Estimated by a model fitted to DFT

crystal & theory & remark & work of separation [J/m²] \\
\hline
SrMoO$_{3}$(110) covered by Be(0001) & ML-predicted r2SCAN+rVV10 & this method has passed no lab check, and failed one on pairs that react & 2.15 \\
I4/mmm Ca$_{4}$Bi$_{2}$O(001)/P4$_{2}$/mnm MgTa$_{2}$O$_{6}$(100) junction & ML-predicted r2SCAN+rVV10 & - & 0.97 \\